Values estimated by a neural network for materials that may not exist.

monoclinic PbCa₅Se₆ (C2/m), temperature: 300 K
functional: ML-r2SCAN+rVV10
monoisotopic lattice thermal conductivity: 4.8 W m⁻¹ K⁻¹

orthorhombic Ga₂KCsO₄ (Pbca), temperature: 300 K
functional: ML-DFT-r2SCAN
monoisotopic lattice thermal conductivity: 1.10 W m⁻¹ K⁻¹

tetragonal MnZnMg₃₀O₃₂ (P4/mmm), temperature: 300 K
functional: ML-r2SCAN+U
monoisotopic lattice thermal conductivity: 30.7 W m⁻¹ K⁻¹

triclinic CdLa₃LiO₆ (P1̄)
functional: ML-r2SCAN+rVV10
mean κ_lat at 300 K with no phonon–isotope scattering (r2SCAN phonon BTE): 2.53 W m⁻¹ K⁻¹

trigonal Dy₄O₅Se (P3̄m1), temperature: 300
functional: ML-DFT-r2SCAN
mean κ_lat at 300 K with no phonon–isotope scattering (r2SCAN phonon BTE): 7.1 W m⁻¹ K⁻¹

kesterite ZnAg₂SiSe₄, temperature: 300 K
functional: ML-r2SCAN+rVV10
monoisotopic lattice thermal conductivity: 0.50 W m⁻¹ K⁻¹

monoclinic SnLaP₃ (Cm), temperature: 300 K
functional: ML-DFT-r2SCAN
monoisotopic lattice thermal conductivity: 4.1 W m⁻¹ K⁻¹

triclinic ScY₂Si₄O₁₃ (P1̄)
functional: ML-r2SCAN+rVV10
mean κ_lat at 300 K with no phonon–isotope scattering (r2SCAN phonon BTE): 3.7 W m⁻¹ K⁻¹

orthorhombic zinc diphosphide (Pna2₁)
functional: ML-r2SCAN+rVV10
mean κ_lat at 300 K with no phonon–isotope scattering (r2SCAN phonon BTE): 21.2 W m⁻¹ K⁻¹

tetragonal WIn₂O₆ (P4₂/mnm)
functional: ML-DFT-r2SCAN
mean κ_lat at 300 K with no phonon–isotope scattering (r2SCAN phonon BTE): 12.0 W m⁻¹ K⁻¹

monoclinic Ti₄Si₃Ni₂O₁₆ (C2), temperature: 300
functional: ML-DFT-r2SCAN
mean κ_lat at 300 K with no phonon–isotope scattering (r2SCAN phonon BTE): 6.4 W m⁻¹ K⁻¹

tetragonal TiMnLi₂O₄ (P4₁22), temperature: 300 K
functional: ML-DFT-r2SCAN
monoisotopic lattice thermal conductivity: 4.2 W m⁻¹ K⁻¹

monoclinic Ho₃NdS₆ (P2₁/m)
functional: ML-DFT-r2SCAN
mean κ_lat at 300 K with no phonon–isotope scattering (r2SCAN phonon BTE): 3.5 W m⁻¹ K⁻¹

rhombohedral Sn₄MnMg₇Se₁₆ (R3c), temperature: 300 K
functional: ML-DFT-r2SCAN
monoisotopic lattice thermal conductivity: 2.83 W m⁻¹ K⁻¹

orthorhombic InZnPTe (Pmn2₁), temperature: 300 K
functional: ML-r2SCAN+rVV10
monoisotopic lattice thermal conductivity: 14.6 W m⁻¹ K⁻¹

monoclinic TaLuSr₂O₆ (P2₁/c)
functional: ML-DFT-r2SCAN
mean κ_lat at 300 K with no phonon–isotope scattering (r2SCAN phonon BTE): 3.3 W m⁻¹ K⁻¹

monoclinic ZrLu₂O₅ (P2₁/c), temperature: 300 K
functional: ML-DFT-r2SCAN
monoisotopic lattice thermal conductivity: 2.90 W m⁻¹ K⁻¹

hexagonal Sc₂Cs₃Cl₉ (P6₃/mmc), temperature: 300 K
functional: ML-r2SCAN+U
monoisotopic lattice thermal conductivity: 0.50 W m⁻¹ K⁻¹

monoclinic Hf₂Ca₃O₇ (Cm), temperature: 300
functional: ML-DFT-r2SCAN
mean κ_lat at 300 K with no phonon–isotope scattering (r2SCAN phonon BTE): 3.21 W m⁻¹ K⁻¹

monoclinic Lu₃La₅O₁₂ (C2), temperature: 300 K
functional: ML-DFT-r2SCAN
monoisotopic lattice thermal conductivity: 6.6 W m⁻¹ K⁻¹

orthorhombic Ir₄CaSr₅O₁₈ (P2₁2₁2₁), temperature: 300 K
functional: ML-DFT-r2SCAN
monoisotopic lattice thermal conductivity: 1.24 W m⁻¹ K⁻¹

triclinic SnGdBaCsS₅ (P1̄), temperature: 300 K
functional: ML-r2SCAN+rVV10
monoisotopic lattice thermal conductivity: 0.85 W m⁻¹ K⁻¹

monoclinic Al₄K₅Si₆C₁₁N₃ (C2)
functional: ML-r2SCAN+rVV10
mean κ_lat at 300 K with no phonon–isotope scattering (r2SCAN phonon BTE): 13.2 W m⁻¹ K⁻¹

trigonal SnGe₈S₁₂ (P312), temperature: 300 K
functional: ML-DFT-r2SCAN
monoisotopic lattice thermal conductivity: 1.34 W m⁻¹ K⁻¹